Formula	Space group	Case	Theory	Remark	Result
a-CoWZr (atomic ratio Co:W:Zr = 85:9:6)	-	-	ML-r2SCAN meta-GGA	a learned potential made the glass	formation energy relative to the pure elements 0.1 eV/atom
Mo2CoIr5	Amm2, #38	-	ML-r2SCAN meta-GGA	-	mean linear CTE at 300 K 7 ppm/°C
melt-quenched amorphous GeSiSe (atomic ratio Ge:Si:Se = 26:6:68)	-	-	ML-r²SCAN+D3	a learned potential made the glass	energy of formation (E_form) -0.2 eV/atom
MgNiBi	F-43m, #216	-	ML-PBEsol+SOC	-	electrical resistivity at 300 K 11 μΩ cm
RbMgAlF6	Imma, #74	-	ML-HSE06 hybrid DFT	-	estimated energy gap 9.2 eV
Cr	Im-3m	dilute Mo solute	ML-r2SCAN meta-GGA	-	solution energy relative to the elemental solute 0.6 eV
tetragonal WO3(001)/monoclinic AlGa3N4(010) [wurtzite (11-20)] heterointerface	-	-	ML-r²SCAN+rVV10 with HSE06 band edges	-	Ev(WO3) - Ev(AlGa3N4) -1.7 eV
Tl3Ba2ThS6	C2/m, #12	-	ML-r²SCAN+rVV10	-	me* 1.2 m_e
Cr2Sc7	Pbam, #55	single Sc ↔ Cr site swap, charge: 0	ML-r2SCAN meta-GGA	-	swap energy ΔE_swap for two nearby atoms 1.0 eV
Tl2InTaS5	Pc, #7	gadolinium dopant on a thallium site (GdTl)	ML-r²SCAN with HSE06 band edges	further charges may be stable; 4f levels left out	(0/+) CTL above the VBM 1.4 eV
K5La3Te14	P4/mmm, #123	-	ML-r2SCAN meta-GGA	-	E_form -1.2 eV/atom
a-ZrO2 with a largely disordered CuNb overlayer, with 4.5 O/nm² at the interface	-	-	ML-r2SCAN meta-GGA	a learned potential made the glass	W_sep (unrelaxed) 3.5 J/m^2